Machine-learning estimates, not calculations

* monoclinic Ga2O3, Cu at a Ga site paired with substitutional Ti on the Ga sublattice: estimated HSE06 defect-pair binding energy for Cu_Ga(-1) + Ti_Ga(+1) → Cu_Ga–Ti_Ga(0) 0.67 eV
* tetragonal SnO, magnesium replacing a tin atom beside copper on the tin site: ML-estimated HSE06 (remark: shallow levels aren't counted) E(+1/0) − E_VBM 0.09 eV
* diamond, interstitial Zn [+2]: estimated r2SCAN migration enthalpy 1.3 eV
* alpha-Al2O3 in R-3c, germanium replacing an aluminum atom next to a selenium atom occupying an oxygen site: surrogate HSE06 binding energy for Ge_Al(+1) + Se_O(+1) → Ge_Al–Se_O(+2) -0.17 eV
* SnO2 in P42/mnm, interstitial C diffusion, rutile, charge +2: estimated r2SCAN hopping barrier for long-range diffusion 1.25 eV
* InGaZnO4 in P2/m, substitutional Ti on the Zn site next to the Cd-on-In substitution, an ordered alloy: ML-HSE06 (remark: shallow levels aren't counted) +2/+1 ionization level above the VBM 0.02 eV
* GaP in F-43m, La on the Ga site paired with a Ga vacancy, q = -3, zinc-blende: estimated r2SCAN migration barrier 2.44 eV
* wurtzite GaN, vacancy on the gallium site beside a Nb_Ga substitution: estimated HSE06 pair binding energy for a Fermi level at the conduction band's bottom 1.73 eV
* monoclinic ZrO2 in P21/c, C on O's site next to interstitial Mn: ML-HSE06 binding energy (positive if they attract) (C_O(-1) + Mn_i(+1) → C_O–Mn_i(0)) 2.15 eV
* rock-salt MgO, Li on Mg's site next to Te on O's site: ML-predicted HSE06 binding energy (positive if they attract) (Li_Mg(-1) + Te_O(+2) → Li_Mg–Te_O(+1)) 1.97 eV
* Si-I, interstitial Na next to interstitial Si: estimated HSE06 binding energy (positive if they attract) (Na_i(+1) + Si_i(+2) → Na_i–Si_i(+3)) -0.43 eV
* monoclinic HfO2 in P21/c, Hf vacancy next to a Cu atom at an interstitial site: ML-HSE06 (remark: shallow levels aren't counted) ε(+1/-1) − E_V 1.42 eV
* zircon (ZrSiO4), N on the O site beside Fe in place of one Si atom: ML-predicted HSE06 binding energy of the neutral pair 1.18 eV
* alpha-quartz SiO2 in P3221, nearest-neighbour configuration of Sr at a site normally held by Si and Zr substituting for Si: ML-estimated HSE06 (remark: shallow levels aren't counted) (-1/-2) level measured from the valence band maximum 3.59 eV
* AlAs, Sr_Al–V_Al pair in charge state -4, zinc-blende: estimated r2SCAN migration barrier 2.29 eV
* zinc-blende GaAs in F-43m, Al on Ga's site next to Se on As's site: ML-estimated HSE06 binding energy (positive if they attract) (Al_Ga(0) + Se_As(+1) → Al_Ga–Se_As(+1)) 0.03 eV
* rhombohedral LaAlO3, substitutional Na on the La sublattice paired with Y substituting for La: ML-HSE06 binding energy in the neutral charge state 0.23 eV
* wurtzite AlN, C_Al-Te_N pair: ML-estimated HSE06 fixed-charge binding energy (q = +2) 1.35 eV
* 2H-MoS2 in P63/mmc, 1NN complex of a single C atom replacing Mo with As substituting for Mo: ML-estimated HSE06 stabilization energy of the pair in As_Mo(-1) + C_Mo(-2) → As_Mo–C_Mo(-3) -0.44 eV
* 2H-WSe2, Lu at a site normally held by W and Sc at a site normally held by W on neighbouring sites: ML-HSE06 pair binding energy at total charge -1 0.74 eV
* rhombohedral YOF, interstitially diffusing Na in charge state +1: ML-predicted HSE06 hopping barrier for long-range diffusion 1.92 eV
* Hf0.5Zr0.5O2 in hafnia's polar orthorhombic form, with Hf and Zr in alternate (001) planes, Ga_O-O_Hf pair: surrogate HSE06 (remark: shallow levels aren't counted) -3/-4 ionization level above the VBM 4.59 eV
* bulk hexagonal BN, As_N-Sn_B complex: ML-predicted HSE06 (remark: shallow levels aren't counted) energy of the +1/0 transition above the valence band top 3 eV
* 4H-SiC, Ag_Si-S_C pair: surrogate HSE06 binding energy (positive if they attract) (Ag_Si(0) + S_C(+2) → Ag_Si–S_C(+2)) 0.89 eV
* wurtzite ZnO in P63mc, complex of Si on the Zn site and a C_i interstitial: estimated HSE06 (remark: shallow levels aren't counted) +3/+2 transition level relative to the CBM (downward) 1.98 eV
* HfSiO4 in I41/amd, Al_Si substitution paired with Zn replacing a Si atom: ML-HSE06 binding energy with pair and constituents neutral 0.68 eV
* β-Si3N4, one Zn atom in place of a host Si atom directly beside a single C atom replacing Si: ML-estimated HSE06 neutral binding energy 1.32 eV
* TiO2 in P42/mnm, P atom at an interstitial site in the -1 charge state, rutile: ML-r2SCAN energy barrier for diffusion (excluding formation) 1.18 eV
* cubic ZnSe, vacancy on the Zn sublattice in the first coordination shell of the C_Zn substitutional defect: estimated HSE06 (remark: shallow levels aren't counted) energy of the +2/+1 transition above the valence band top 0.08 eV
* fluorite CeO2, complex of substitutional As on the O sublattice and Li replacing a Ce atom: ML-HSE06 binding energy (positive if they attract) (As_O(-1) + Li_Ce(-3) → As_O–Li_Ce(-4)) 0.58 eV
* bixbyite In2O3, nearest-neighbour pair of an interstitial N atom and an interstitial Cl atom: surrogate HSE06 binding energy of the complex formed via Cl_i(+1) + N_i(+1) → Cl_i–N_i(+2) 0.09 eV
* Ge, Cr in interstitial configuration with charge 0, diamond-cubic: ML-estimated HSE06 hopping barrier for long-range diffusion 0.64 eV